Estimates for ideal, clean interfaces

BPO4(100) with a cubic NbN(100) overlayer | ML-estimated r2SCAN+rVV10 (remark: this method failed a lab check: work of separation) | work of separation 0.7 J/m2
Cmcm YSi(010) on P42/mnm MgTa2O6(101) | ML-estimated r2SCAN+rVV10 (remark: this method failed a lab check: work of separation) | work of separation 1.4 J/m2
K2SnCl6(110) with a GaF3(10-14) overlayer | ML-estimated r2SCAN+rVV10 | work of separation 0.6 J/m2
Ba(110) in contact with Ti-terminated Ti2AlN(0001) (211 MAX type) | ML-estimated r2SCAN+rVV10 (remark: this method has passed no lab check, and failed one on pairs that react) | work of separation 2 J/m2
LaPb3(100) with a VRh3(100) overlayer | ML-estimated r2SCAN+rVV10 | work of separation 2.8 J/m2
Cu3TaS4(100) with a TmN(100) overlayer | ML-estimated r2SCAN+rVV10 | work of separation 1.1 J/m2
P-6m2 WN(0001) on P4/mmm MnPt(001) | ML-estimated r2SCAN+rVV10 | work of separation 5.3 J/m2
ThCl4(101) with a NiMnSb(111) overlayer | ML-estimated r2SCAN+rVV10 (remark: this method failed a lab check: work of separation) | work of separation 0.7 J/m2